# Estimates from a network trained on simulations for possibly hypothetical materials

Q: What does ML-r2SCAN+rVV10 give for beryllium indium sulfide (BeIn2S4) (#227) (temperature: 300)?
A: The mean lattice thermal conductivity with one isotope of each element at 300 K by the Boltzmann equation in r2SCAN is 5.6 W/(m K).

Q: What does ML-r²SCAN give for sodium yttrium telluride (NaYTe2) (#166)?
A: The mean lattice thermal conductivity with one isotope of each element at 300 K by the Boltzmann equation in r2SCAN is 2.59 W/(m K).

Task: estimate the ML-r²SCAN result for K3Ga3As4 (Pnna).
Answer: mean lattice thermal conductivity with one isotope of each element at 300 K by the Boltzmann equation in r2SCAN 1.40 W/(m K)

Task: estimate the ML-r²SCAN result for ZnInGa3As4Se (Cm) (temperature: 300).
Answer: mean lattice thermal conductivity with one isotope of each element at 300 K by the Boltzmann equation in r2SCAN 13.1 W/(m K)

Q: What does ML-r²SCAN give for LaYAs2F16 (#2) (at 300 K)?
A: The isotopically pure lattice thermal conductivity is 0.88 W/(m K).

Q: What does ML-r²SCAN give for sodium lithium silver sulfide (NaLi2AgS6) (#186) (temperature: 300)?
A: The mean lattice thermal conductivity with one isotope of each element at 300 K by the Boltzmann equation in r2SCAN is 0.92 W/(m K).

Q: What does ML-r²SCAN give for magnesium platinum fluoride (MgPtF6) (#163) (at 300 K)?
A: The isotopically pure lattice thermal conductivity is 7.5 W/(m K).

Q: What does ML-r²SCAN give for lanthanum protactinium sulfide (LaPaS4) (#166) (temperature: 300)?
A: The mean lattice thermal conductivity with one isotope of each element at 300 K by the Boltzmann equation in r2SCAN is 5.0 W/(m K).